Machine-learning estimates, not calculations

Task: estimate the ML-HSE06 result for a pair made of Ga-site Ca and N-site Si in α-GaN.
Answer: binding energy E_b (positive if bound) for (Ca_Ga-Si_N) (q = +2) formed from Ca_Ga (q = 0) + Si_N (q = +2) 2.58 eV

Task: estimate the ML-estimated r²SCAN result for diffusion of the Ba_Al-v_Al complex in Al2O3 (space group C2/m) (θ-phase, charge state -4).
Answer: migration barrier 2.98 eV

Q: What does ML-predicted HSE06 give for a pair made of Ge-site Sn and the Mn interstitial in zinc-blende SiGe (chemically ordered alloy)?
A: The binding energy E_b (positive if bound) for (Sn_Ge-Mn_i) (q = +2) formed from Sn_Ge (q = 0) + Mn_i (q = +2) is 0.11 eV.

Q: What does ML-predicted r²SCAN give for diffusion of the F_O-v_O complex in TiO2 (space group P4_2/mnm) (rutile, charge state +1)?
A: The migration barrier is 1.74 eV.

Q: What does ML-HSE06 give for a pair made of Zn-site P and the Cr interstitial in zinc-blende ZnS (space group F-43m)?
A: The binding energy E_b (positive if bound) for (P_Zn-Cr_i) (q = +2) formed from P_Zn (q = +1) + Cr_i (q = +1) is 0.1 eV.

Q: What does estimated HSE06 give for a pair made of Ga-site Zn and the Cu interstitial in β-Ga2O3 (space group C2/m) (remark: shallow levels aren't counted)?
A: The donor level (0/1+) below E_c is 1.78 eV.

Q: What does ML-predicted HSE06 give for interstitial Mn (Mn_i) diffusion in GaP (space group F-43m) (zinc-blende, charge state +2)?
A: The migration barrier is 0.92 eV.

Task: estimate the ML-HSE06 result for a pair made of Zn-site Li and O-site S in InGaZnO4 (space group P2/m) (chemically ordered alloy).
Answer: binding energy E_b (positive if bound) for (Li_Zn-S_O) (q = +1) formed from Li_Zn (q = -1) + S_O (q = +2) 1.31 eV

Q: What does ML-predicted r²SCAN give for interstitial Lu (Lu_i) diffusion in ZrO2 (space group P4_2/nmc) (tetragonal, charge state +3)?
A: The migration barrier is 2.47 eV.

Q: What does ML-predicted HSE06 give for a pair made of Ga-site Ag and Ga-site Si in CuAu-I ordered InGaAs2 (chemically ordered alloy)?
A: The binding energy E_b (positive if bound) for (Ag_Ga-Si_Ga) (q = 0) formed from Ag_Ga (q = -1) + Si_Ga (q = +1) is 0.38 eV.

Task: estimate the ML-estimated r²SCAN result for interstitial F (F_i) diffusion in Sc2O3 (space group Ia-3) (bixbyite, charge state -1).
Answer: migration barrier 1.7 eV

Task: estimate the ML-estimated HSE06 result for a pair made of the Li interstitial and the Mn interstitial in diamond cubic Si (remark: shallow levels aren't counted).
Answer: double donor level (1+/2+) above E_v 0.62 eV

Task: estimate the ML-estimated HSE06 result for a pair made of Si-site Ca and a missing O atom in α-quartz SiO2 (space group P3_221) (remark: shallow levels aren't counted).
Answer: double acceptor level (2-/1-) above E_v 5.29 eV

Q: What does ML-estimated HSE06 give for a pair made of O-site S and the Na interstitial in HfZrO4 (space group Pc) (chemically ordered alloy)?
A: The binding energy E_b (positive if bound) for (S_O-Na_i) (q = +3) formed from S_O (q = +2) + Na_i (q = +1) is -0.12 eV.

Q: What does ML-predicted HSE06 give for a pair made of La-site Hf and La-site Li in hexagonal La2O3 (space group P-3m1) (remark: shallow levels aren't counted)?
A: The transition level (3-/1-) above E_v is 5.04 eV.

Q: What does ML-predicted HSE06 give for a pair made of an Al substitutional and the Na interstitial in diamond-cubic Ge (space group Fd-3m)?
A: The binding energy E_b (positive if bound) for Fermi level at the conduction band minimum is 0.38 eV.

Task: estimate the ML-HSE06 result for a pair made of Mo-site Ge and Mo-site Ta in 2H-MoS2 (space group P6_3/mmc).
Answer: binding energy E_b (positive if bound) for (Ge_Mo-Ta_Mo) (q = -1) formed from Ge_Mo (q = 0) + Ta_Mo (q = -1) -0.03 eV

Q: What does ML-estimated r²SCAN give for interstitial Si (Si_i) diffusion in GaSb (space group F-43m) (zinc-blende, charge state +2)?
A: The migration barrier is 0.93 eV.

Q: What does ML-estimated HSE06 give for interstitial Li next to interstitial O in monoclinic HfO2 (space group P21/c) (remark: shallow levels aren't counted)?
A: The double donor level (1+/2+) above E_v is 0.6 eV.

Q: What does ML-predicted HSE06 give for a pair made of Si-site Ag and Si-site Mg in β-Si3N4 (space group P6_3/m)?
A: The binding energy E_b (positive if bound) for (Ag_Si-Mg_Si) (q = -4) formed from Ag_Si (q = -2) + Mg_Si (q = -2) is -1.44 eV.

Q: What does ML-HSE06 give for a pair made of a F substitutional and a Ga substitutional in cubic diamond (C) (remark: shallow levels aren't counted)?
A: The triple acceptor level (3-/2-) below E_c is 0.1 eV.

Q: What does estimated HSE06 give for a pair made of C-site Hf and Si-site S in 4H-SiC (remark: shallow levels aren't counted)?
A: The transition level (3+/4+) above E_v is 0.09 eV.

Task: estimate the ML-estimated HSE06 result for S on N's site next to interstitial Ni in h-BN (space group P63/mmc) (remark: shallow levels aren't counted).
Answer: double donor level (1+/2+) below E_c 4.63 eV

Task: estimate the surrogate HSE06 result for a pair made of Si-site Al and Si-site Li in zircon-type ZrSiO4 (remark: shallow levels aren't counted).
Answer: double donor level (1+/2+) above E_v 0.22 eV